Surrogate-model predictions for known or invented materials (not first-principles results).

titanium tin arsenide Ti5Sn3As [P63/mcm]; ML-r2SCAN meta-GGA; mean linear CTE at 300 K 10.1 ppm/°C
cesium lutetium magnesium selenide CsLuMgSe3 [Cmcm]; ML-r²SCAN+rVV10; m_h* 0.91 m0